Estimates from a network trained on simulations for known or invented materials:

1. Sn5Ge4 in R-3m: ML-DFT-r2SCAN largest principal plasma frequency 3.00 eV
2. Co$_{5}$Ni$_{5}$Mn$_{2}$ in C2/m: ML-DFT-r2SCAN largest principal plasma frequency 5.63 eV
3. Cr8C2N in C2/m: ML-DFT-r2SCAN largest principal plasma frequency 2.03 eV
4. Fe4Pt5Ga in P4/mmm: ML-DFT-r2SCAN largest principal plasma frequency 6.54 eV
5. Pt$_{4}$Ir$_{3}$RhLa$_{8}$ in R-3m: ML-DFT-r2SCAN largest principal plasma frequency 3.80 eV
6. Zn$_{5}$AuTi$_{6}$ in Cmmm: ML-DFT-r2SCAN largest principal plasma frequency 3.89 eV
7. Ga$_{2}$Ru$_{3}$Sc$_{2}$ in C2/m: ML-DFT-r2SCAN largest principal plasma frequency 2.55 eV
8. N3Ni in P4/mmm: ML-DFT-r2SCAN largest principal plasma frequency 4.56 eV
9. La2BiS in P4/mmm: ML-r2SCAN+rVV10 largest principal plasma frequency 3.81 eV
10. PtRh$_{2}$Ti in P4/mmm: ML-DFT-r2SCAN largest principal plasma frequency 5.70 eV
11. BaSr7Cu4P4N4 in Pmn21: ML-DFT-r2SCAN largest principal plasma frequency 3.05 eV
12. BaNi2CuGa4 in R-3m: ML-DFT-r2SCAN largest principal plasma frequency 5.87 eV